cubic ZrOS(100) grown on tetragonal ZnGa$_2$Se$_4$(100) / ML-r²SCAN+rVV10 (remark: this method failed a lab check) / ideal work of separation (W$_{sep}$): 0.78 J/m^2
monoclinic CsCu$_3$Se$_2$ in C2/m / ML-HSE06 / estimated energy band gap: 1.25 eV
orthorhombic Ba$_6$Y$_4$Mn$_3$Nb$_3$W$_4$O$_{32}$ in Pnma / ML-r2SCAN / effective mass of a hole (m*$_h$): 6.9 m_0
α-Ta, carbon dissolved at low concentration / ML-r2SCAN / impurity solution energy relative to its pure element: 0.37 eV